# Learned estimates of DFT results for known or invented materials

| formula | symmetry | case | method | remark | ionization energy of the deepest defect level, measured from the nearer band edge [eV] |
|---|---|---|---|---|---|
| orthorhombic CaGa2O4 (calcium gallate) | #62 | copper at the gallium position | ML-r²SCAN, against HSE06's band edges | - | 2.14 |
| zinc blende magnesium telluride | - | zinc at an interstitial site | ML-r²SCAN+rVV10, against HSE06's band edges | - | 1.32 |
| tetragonal ordered Ba0.75Sr0.25TiO3 | #107 | manganese at the titanium position | ML-r²SCAN, against HSE06's band edges | - | 1.00 |
| Zn(N3)2 | C2 | interstitial H | ML-r²SCAN, against HSE06's band edges | - | 2.26 |
| monoclinic lead platinum bromide PbPtBr6 | #15 | rhodium at the platinum position | ML-r²SCAN+rVV10, against HSE06's band edges | - | 1.02 |
| Y4Al3GaGe4Te4 | P63mc | interstitial Co | ML-r²SCAN+rVV10, against HSE06's band edges | - | 0.192 |
| tetragonal ordered Mg0.5Cd0.5SiP2 | #82 | boron at the silicon position | ML-r²SCAN, against HSE06's band edges | - | 0.462 |
| monoclinic Al2TiO5 (aluminium titanate) | #9 | hydrogen at an interstitial site | ML-r²SCAN, against HSE06's band edges | - | 0.93 |
| cubic ordered Mg0.75Hg0.25S | #215 | beryllium at an interstitial site | ML-r²SCAN, against HSE06's band edges | - | 0.70 |
| monoclinic HgAg2SiTe2S2 | #5 | nickel at an interstitial site | ML-r²SCAN, against HSE06's band edges | - | 0.380 |
| rhombohedral titanium ruthenium oxide TiRuO3 | #148 | nitrogen at the oxygen position | ML-r²SCAN+rVV10, against HSE06's band edges | - | 0.59 |
| tetragonal ordered Ga0.75Al0.25P | #121 | nickel at the aluminum position | ML-r²SCAN, against HSE06's band edges | - | 0.83 |
| rhombohedral ordered ZnSe0.75S0.25 | #160 | manganese at an interstitial site | ML-r²SCAN, against HSE06's band edges | - | 0.64 |
| hexagonal CBr2 | #187 | sulfur at the bromine position | ML-r²SCAN, against HSE06's band edges | - | 1.64 |
| monoclinic potassium tin selenide K2SnSe2 | #14 | gallium at the tin position | ML-r²SCAN+rVV10, against HSE06's band edges | - | 0.77 |
| layered perovskite Ti2Ca3O7 | - | aluminum at the titanium position | ML-r²SCAN, against HSE06's band edges | - | 1.00 |
| monoclinic magnesium aluminum nitride Mg3Al2N4 | #15 | hydrogen at an interstitial site | ML-r²SCAN, against HSE06's band edges | - | 1.18 |
| tetragonal copper zinc aluminum selenide CuZn2AlSe4 | #121 | chlorine at an interstitial site | ML-r²SCAN, against HSE06's band edges | - | 0.99 |
| orthorhombic lanthanum indium oxide La3InO6 | #36 | hydrogen at an interstitial site | ML-r²SCAN, against HSE06's band edges | - | 0.99 |
| tetragonal GeO2 (germanium oxide) | #136 | hydrogen at an interstitial site | ML-r²SCAN, against HSE06's band edges | - | 0.273 |
| trigonal BeCO3 (beryllium carbonate) | #152 | sodium at an interstitial site | ML-r²SCAN, against HSE06's band edges | - | 2.66 |
| tetragonal nickel beryllium telluride NiBe4Te5 | #119 | copper at an interstitial site | ML-r²SCAN+rVV10, against HSE06's band edges | - | 0.326 |
| CdTe | F-43m | interstitial H | ML-r²SCAN, against HSE06's band edges | - | 0.429 |
| trigonal La2O3 (lanthanum(III) oxide) | #164 | chlorine at an interstitial site | ML-r²SCAN, against HSE06's band edges | - | 1.93 |
| cubic NbAlSrRaO6 | #216 | hydrogen at an interstitial site | ML-r²SCAN, against HSE06's band edges | - | 0.72 |
| rhombohedral GaCdPS | #160 | tantalum at the phosphorus position | ML-r²SCAN, against HSE06's band edges | - | 0.86 |
| triclinic ordered Sb2Se2.625S0.375 | #2 | cobalt at an interstitial site | ML-r²SCAN+rVV10, against HSE06's band edges | - | 0.61 |
| Ba2ErBiO6 | C2/m | K on Ba's site | ML-r²SCAN, against HSE06's band edges | 4f levels left out | 0.73 |
| orthorhombic Y2Mo3O12 (yttrium molybdate) | #32 | barium at the yttrium position | ML-r²SCAN, against HSE06's band edges | - | 1.26 |
| ThSiAu2O7 | C2/c | interstitial Cu | ML-r²SCAN, against HSE06's band edges | - | 1.21 |
| Sc2TiO5 | Cmc21 | Cr on Ti's site | ML-r²SCAN, against HSE06's band edges | - | 2.42 |
| SnGeO4 | Cmmm | Bi on Ge's site | ML-r²SCAN, against HSE06's band edges | - | 0.90 |